Estimated by a model fitted to DFT

[surrogate r2SCAN+rVV10] NdGaO3(001) (Pnma) covered by Pt(110) (Fm-3m) (remark: this method failed a lab check: work of separation): work of separation = 2.1 J m⁻²
[surrogate r2SCAN+rVV10] LaPt2(111) (Fd-3m) covered by SrPd2(111) (Fd-3m): work of separation = 3 J m⁻²
[surrogate r2SCAN+rVV10] Pd(100) (Fm-3m) covered by PdSi(101) (Pnma): work of separation = 3.7 J m⁻²
[surrogate r2SCAN+rVV10] P63/mmc WB2(0001) on Fd-3m YPt2(110): work of separation = 4.4 J m⁻²